Estimates, from a fitted model

Columns: ML-estimated Young modulus [gigapascals]; ML-estimated bulk modulus [gigapascals]; ML-estimated highest phonon frequency [cm⁻¹]
Rb0.3Cs1.7PdC2 | 31.8 28.8 1841
Gd4YCo18Si8Ge2 | 212 157 433
LiY0.75Au0.25F4 | 75 65 581
Al2BaGd2O7 | 227 155 742
V0.84In0.16 | 171 149 309
Ni0.1Pt0.9 | 203 280 196
Ca4AuB3O10 | 97 90 1365
H4ZrO4N | 53 43.2 3553
In0.21Ga0.79As | 100 69 265
AlCu3 | 119 131 301
RuRh2C [P63/mmc] | 304 278 487
ZrLi2 | 34.7 33.9 368
gallium metaphosphate | 68 34.9 1307
GdErCrLaSi4O14 | 158 148 1055
Ti0.39W0.61C | 514 349 720
Pr2SrAl2O7 | 254 165 734
Hf0.56Ta0.44C0.94 | 501 285 662
Cr0.56Mo0.44B2 | 439 256 920
Ti0.46W0.54C | 518 337 729
La0.33Ho2.67NbO7 | 194 138 856
BaGa2Ge2 | 72 54 228
LaGdErLuSi4O14 | 156 147 1043
cobalt tetraboride | 393 242 963
Sr3Ba3Cd3Al2Sb8 | 54 37.1 258